NiH$_{4}$Pb$_{2}$(ClO$_{2}$)$_{2}$ is associated with an ML-estimated refractive index of 1.87.